Estimates from a network trained on simulations for possibly hypothetical materials (not calculations).

## Y8Al4ZnSi3Ni4 (P4mm)
ML-r2SCAN meta-GGA results
C66: 65.1 GPa

## LaGa10BRu2 (P4/mbm)
ML-r2SCAN meta-GGA results
C66: 56.9 GPa

## SrNiTiH (P4/nmm)
ML-r2SCAN meta-GGA results
C66: 36.5 GPa

## C28H28Cu2I2N6S2 (Ima2)
ML-r2SCAN+rVV10 results
C66: 5.5 GPa

## Y4TlP4 (C2/m)
ML-r2SCAN+rVV10 results
C66: 45.0 GPa

## K2NaMnO4 (Cmc21)
ML-r2SCAN+U results
C66: 13.0 GPa

## Ca2ReC2 (Pnma)
ML-r2SCAN meta-GGA results
C66: 38.0 GPa

## MgCa4Ti5 (Cm)
ML-r2SCAN meta-GGA results
C66: 20.4 GPa